Estimates from a network trained on simulations (not simulated directly).

* La2Zr2O7(110) grown on TiPtSn(110): ML-r2SCAN+rVV10 (remark: this method failed a lab check) work of interfacial separation 1.20 J/m²
* SnO2(110) grown on Li2S(111): ML-r2SCAN+rVV10 (remark: this method failed a lab check) work of interfacial separation 0.66 J/m²
* Cu2GeS3(010) grown on CoF2(100), fit 3: ML-r2SCAN+rVV10 (remark: this method failed a lab check) work of interfacial separation 0.66 J/m²
* ScRh3(100) grown on PbF2(110): ML-r2SCAN+rVV10 (remark: this method failed a lab check) work of interfacial separation 1.51 J/m²
* Pt(111) grown on YGe2(11-20) [P6/mmm], fit 4: ML-r2SCAN+rVV10 (remark: this method failed a lab check) work of interfacial separation 3.47 J/m²
* Sn(100) grown on Ag2BaSnSe4(001): ML-r2SCAN+rVV10 (remark: this method failed a lab check) work of interfacial separation 0.48 J/m²
* P63mc MgTe(11-20) on Fm-3m Cu(100), fit 2: ML-r2SCAN+rVV10 (remark: this method failed a lab check) work of interfacial separation 1.28 J/m²
* InBi(001) grown on TiB(101): ML-r2SCAN+rVV10 (remark: this method failed a lab check) work of interfacial separation 2.26 J/m²